At the ML-r2SCAN+U level, triclinic SrVF5 (#1) shows a Young's modulus of elasticity of 62 GPa.
At the ML-r2SCAN+rVV10 level, monoclinic Ag(O2)Pd (#4) shows a Young's modulus of elasticity of 96 GPa.